Learned estimates of DFT results

With ML-r2SCAN+U, with HSE06's ε∞, we obtain for Li4Ni3Ti5O16 (space group Cm) a static ε_r of 24.
With ML-HSE06 with spin–orbit coupling, we obtain for the interface of Zn0.1875Mg0.8125S with Al0.875Ga0.125As on a (001) GaAs substrate (remark: this method failed a lab check) a band offset VBM(first layer) − VBM(second layer) of -2.0 eV.
Calculations on ZrPtZnIn (space group F-43m) with ML-r2SCAN yield a plasma frequency ω_p of 5.1 eV.
Calculations on the (01-12) surface of TiNi3Pd2 (space group P-3m1) with ML-r2SCAN yield a r²SCAN adsorption energy of CH3 of 0.1 eV.
Calculations on PdAgF4 (space group C2/c) with ML-r2SCAN yield a shear modulus of elasticity of 16 GPa.
With ML-r2SCAN+rVV10, we obtain for Fd-3m C(100) on 6H SiC(10-10) (remark: this method failed a lab check) a work of separation (WoS) of 4.8 J/m2.
Calculations on MgYCuTeS2 (space group P21) with ML-r2SCAN (remark: without LO-TO splitting) yield a maximum zone-center phonon frequency (no LO-TO splitting) of 333 cm^-1.
With ML-r2SCAN+rVV10, we obtain for Mo(110) on V-ended SrVO3(001) (cubic perovskite structure) (remark: this method failed a lab check) an interfacial cleavage energy of 3.2 J/m2.
Calculations on InPdGa3 (space group I-4m2) with ML-r2SCAN yield an estimated energy gap of 0.0 eV.
Calculations on Bi2Cu2F2TeSe (space group P4mm) with ML-r2SCAN yield an ion-clamped dielectric constant of 14.
Calculations on the CuIn2PS2(112) surface (space group I-4m2) (from the bulk band edges) with ML-r2SCAN+rVV10 yield an ionization potential of 5.0 eV.
With ML-HSE06 with spin–orbit coupling, we obtain for In0.1875Al0.8125As/AlAs on GaAs(110) (remark: this method failed a lab check) a band offset VBM(first layer) − VBM(second layer) of 0.2 eV.